Estimated by a model fitted to DFT

| formula | case | functional | migration barrier [eV] |
|---|---|---|---|
| 4H-SiC | As_C + V_C complex with charge +1 | ML-predicted HSE06 | 5.18 |